1. C6Ag7NO3Mn (Pca2_1): ML-HSE06 estimated band gap 1.31 eV
2. cubic Fe4N(111)/rhombohedral RbLaS2(10-11) stack: ML-r2SCAN+rVV10 with HSE06 band edges (remark: this method failed a lab check) electron barrier 0.86 eV
3. H4C3N3 (P21/c), Sn on H's site: ML-DD-RSH-CAM (remark: further charges may be stable) transition level above valence band (+1/0) 2.69 eV
4. CrB-type NiB(010)/hexagonal ZnO(11-20) stack: ML-r2SCAN+rVV10 with HSE06 band edges (remark: this method failed a lab check) electron barrier 0.38 eV
5. Os(0001) on MoO3(100) (molybdite structure): ML-r2SCAN+rVV10 with HSE06 band edges electron barrier 0.40 eV
6. β-AlxIn1−xGaO3 (x = 0.5)/β-(AlxGa1−x)2O3 (x = 0.125) heterostructure on a (001) β-Al0.75Ga1.25O3 substrate: an ML model of a dielectric-dependent hybrid + spin-orbit coupling (remark: this method failed a lab check) hole barrier from the first layer into the second 0.30 eV
7. Sn7ZrO16 (Immm), vacancy on the Zr sublattice (V_Zr): ML-HSE06 (remark: further charges may be stable) transition level above valence band (+1/0) 1.25 eV
8. a-As–Te–Se (44 at.% As, 45 at.% Te and 11 at.% Se): ML-r2SCAN with HSE06's shift (remark: a learned potential made the glass; this method failed a lab check) estimated Tauc gap 0.78 eV
9. Al in Pt at 850 K: ML-r2SCAN free energy of segregation to grain boundaries 0.00 eV
10. monoclinic SrNb2O6(010)/tetragonal CuInSe2(110) interface: ML-r2SCAN+rVV10 with HSE06 band edges valence offset (film less substrate) -2.98 eV
11. crystalline TcW in contact with a-Al2O3: ML-r2SCAN (remark: a learned potential made the glass) unrelaxed work of separation 2.34 J/m²
12. SnZn4O5 (Pca2_1), neutral vacancy on the O sublattice (V_O), at the O-rich extreme: ML-r2SCAN defect formation energy 3.82 eV
13. amorphous Al68Ta20Ti8Si4 oxide: an ML model of a learned potential density 4.21 g/cm³
14. Mo (Im-3m), dilute Zn solute: ML-r2SCAN heat of solution from its element 0.47 eV
15. hexagonal Zr(10-11)/antifluorite K2Te(111) stack: ML-r2SCAN+rVV10 with HSE06 band edges (remark: this method failed a lab check) electron barrier 0.05 eV
16. amorphous SiO2/HfO2 interface modified by an oxide layer of 75 at.% Pa and 25 at.% W on a cation basis: ML-r2SCAN (remark: a learned potential made the glass; this method failed a lab check; the HfO2 is largely crystalline) threshold shift -0.237 V
17. MoNa2S4 (I-42m): ML-r2SCAN+rVV10 estimated band gap 1.40 eV
18. a-SiMgTiTaOx (Si:Mg:Ti:Ta = 59:15:13:13): an ML model of a learned potential density 3.17 g/cm³
19. carbon (P6_3/mmc), dilute Ga dopant: ML-r2SCAN+rVV10 heat of solution from its element 6.91 eV
20. lanthanum oxide fluoride (R-3m), Gd substituting for La (Gd_La): ML-HSE06 (remark: further charges may be stable; 4f levels left out) transition level above valence band (+1/0) 0.70 eV
21. AlZr2N (Pmmn): ML-r2SCAN plasma frequency 3.24 eV
22. Ti2WAl (Fm-3m), (110) surface: ML-r2SCAN work function 4.57 eV
23. ZnNa2GeTe2Se2 (P1): ML-HSE06 with spin-orbit coupling estimated band gap 1.84 eV
24. BaxSr1−xZrO3 (x = 0.5)/Sr0.5Pb0.5Sn0.5Ti0.5O3 heterostructure on a (001) KNbO3 substrate: an ML model of a dielectric-dependent hybrid + spin-orbit coupling (remark: this method failed a lab check) electron barrier from the first layer into the second -0.53 eV